1. glassy GaSnZnO$_x$ (Ga:Sn:Zn = 50:33:17): ML-r2SCAN+rVV10 (remark: a learned potential made the glass) mean coordination of the cations 5.0
2. glassy BKAlZrO$_x$ (B:K:Al:Zr = 45:22:17:16): ML-r2SCAN+rVV10 (remark: a learned potential made the glass) mean coordination of the cations 4.7
3. glassy HfMgNbAlO$_x$ (Hf:Mg:Nb:Al = 47:35:10:8): ML-r2SCAN+rVV10 (remark: a learned potential made the glass) mean coordination of the cations 5.7
4. glassy hafnium silicon titanium oxide (Hf$_{0.41}$Si$_{0.4}$Ti$_{0.19}$O$_2$): ML-r2SCAN+rVV10 (remark: a learned potential made the glass) mean coordination of the cations 5.1
5. glassy Si-La-O-N (cation ratio Si:La = 55:45, N/(N+O) = 0.12): ML-r2SCAN+rVV10 (remark: a learned potential made the glass) mean coordination of the cations 5.5
6. glassy Si-Ba-O-N (cation ratio Si:Ba = 82:18, N/(N+O) = 0.18): ML-r2SCAN+rVV10 (remark: a learned potential made the glass) mean coordination of the cations 4.6
7. amorphous Hf63Ge37 oxide: ML-r2SCAN+rVV10 (remark: a learned potential made the glass) mean coordination of the cations 5.6
8. amorphous Mo63Ta37 oxynitride with 50% N: ML-r2SCAN+rVV10 (remark: a learned potential made the glass) mean coordination of the cations 5.2
9. glassy La-Zr-O-N (cation ratio La:Zr = 90:10, N/(N+O) = 0.44): ML-r2SCAN+rVV10 (remark: a learned potential made the glass) mean coordination of the cations 5.5
10. glassy SrLiO$_x$ (Sr:Li = 51:49): ML-r2SCAN+rVV10 (remark: a learned potential made the glass) mean coordination of the cations 4.9
11. glassy Al-Sc-O (cation ratio Al:Sc = 91:9): ML-r2SCAN+rVV10 (remark: a learned potential made the glass) mean coordination of the cations 4.7
12. glassy ZnHfInBO$_x$ (Zn:Hf:In:B = 55:28:9:8): ML-r2SCAN+rVV10 (remark: a learned potential made the glass) mean coordination of the cations 4.8